Estimated by a model fitted to DFT

Q: What does ML-estimated r2SCAN+rVV10 give for tetragonal Pd$_{4}$S (110)/tetragonal W$_{2}$B (001)?
A: The W$_{sep}$ is 4.81 J/m².

Q: What does ML-estimated r2SCAN+rVV10 give for Pm-3m TiTc(100) on C2/m CuAl(11-2)?
A: The W$_{sep}$ is 4.19 J/m².

Q: What does ML-estimated r2SCAN+rVV10 give for NaCl-type LiI (110)/antifluorite K$_{2}$Te (110)?
A: The W$_{sep}$ is 0.47 J/m².

Task: estimate the ML-estimated r2SCAN+rVV10 result for Fm-3m HoAs(100) on Im-3m Fe(110).
Answer: W$_{sep}$ 2.23 J/m²

Q: What does ML-estimated r2SCAN+rVV10 give for tetragonal Hf$_{2}$Ge (101)/hexagonal BN (0001) (remark: this method failed a lab check: work of separation)?
A: The W$_{sep}$ is 0.38 J/m².

Q: What does ML-estimated r2SCAN+rVV10 give for Pm-3m NdCd(110) on Pbcn CaNb2O6(100) (remark: this method failed a lab check: work of separation)?
A: The W$_{sep}$ is 1.17 J/m².

Task: estimate the ML-estimated r2SCAN+rVV10 result for trigonal Ti$_{2}$O (10$\bar{1}$0)/orthorhombic CuSe$_{2}$ (010).
Answer: W$_{sep}$ 4.45 J/m²

Task: estimate the ML-estimated r2SCAN+rVV10 result for Fddd Sc2Se3(001) on Pnma LaFeO3(100).
Answer: W$_{sep}$ 1.38 J/m²

Q: What does ML-estimated r2SCAN+rVV10 give for hexagonal YSi$_{2}$ (11$\bar{2}$0)/tetragonal TlInSe$_{2}$ (100) (remark: this method failed a lab check: work of separation)?
A: The W$_{sep}$ is 0.5 J/m².

Q: What does ML-estimated r2SCAN+rVV10 give for α-CaF$_{2}$ (110)/monoclinic Sr$_{2}$B$_{2}$O$_{5}$ (001)?
A: The W$_{sep}$ is 1.59 J/m².

Task: estimate the ML-estimated r2SCAN+rVV10 result for W5Si3-type V$_{5}$Si$_{3}$ (101)/rutile-type IrO$_{2}$ (101).
Answer: W$_{sep}$ 4.96 J/m²

Task: estimate the ML-estimated r2SCAN+rVV10 result for tetragonal Ta$_{4}$N$_{5}$ (100)/hexagonal CdS (10$\bar{1}$0) (remark: this method failed a lab check: work of separation).
Answer: W$_{sep}$ 1.72 J/m²

Q: What does ML-estimated r2SCAN+rVV10 give for hexagonal Pr (0001)/body-centered cubic K (110)?
A: The W$_{sep}$ is 0.59 J/m².

Task: estimate the ML-estimated r2SCAN+rVV10 result for Pm-3m NdZn(100) on Pa-3 RuSe2(100) (remark: this method failed a lab check: work of separation).
Answer: W$_{sep}$ 2.98 J/m²

Task: estimate the ML-estimated r2SCAN+rVV10 result for I41/amd Sn(101) on Pm-3m TbMg(100).
Answer: W$_{sep}$ 2.47 J/m²

Q: What does ML-estimated r2SCAN+rVV10 give for orthorhombic Pd$_{3}$Te$_{2}$ (110)/hexagonal YSi$_{2}$ (11$\bar{2}$0)?
A: The W$_{sep}$ is 2.14 J/m².

Task: estimate the ML-estimated r2SCAN+rVV10 result for cubic Ba$_{3}$SnO (100)/tetragonal Cu$_{2}$S (101) (remark: this method failed a lab check: work of separation).
Answer: W$_{sep}$ 1.83 J/m²

Q: What does ML-estimated r2SCAN+rVV10 give for tetragonal TaO$_{2}$ (101)/hexagonal MoN (11$\bar{2}$0)?
A: The W$_{sep}$ is 3.6 J/m².

Task: estimate the ML-estimated r2SCAN+rVV10 result for Im-3m W(111) on P63/mmc TaS2(0001).
Answer: W$_{sep}$ 2.42 J/m²

Task: estimate the ML-estimated r2SCAN+rVV10 result for rutile-type RuO$_{2}$ (101)/tetragonal Ga$_{2}$AsP (001) [zincblende (100)] (remark: this method failed a lab check: work of separation).
Answer: W$_{sep}$ 1.04 J/m²

Task: estimate the ML-estimated r2SCAN+rVV10 result for CaF2-type NiSi$_{2}$ (110)/trigonal Ta$_{2}$C (0001).
Answer: W$_{sep}$ 4.34 J/m²

Q: What does ML-estimated r2SCAN+rVV10 give for hexagonal Ru (0001)/cubic K$_{2}$SnCl$_{6}$ (111) (remark: this method failed a lab check: work of separation)?
A: The W$_{sep}$ is 0.93 J/m².

Q: What does ML-estimated r2SCAN+rVV10 give for Ir (111) deposited on SiC (10$\bar{1}$0) (4H type) (remark: this method failed its lab check)?
A: The W$_{sep}$ is 3.53 J/m².

Q: What does ML-estimated r2SCAN+rVV10 give for Fm-3m Pd(100) on I-42m Cu2CdSnTe4(103) (remark: this method failed a lab check: work of separation)?
A: The W$_{sep}$ is 2.49 J/m².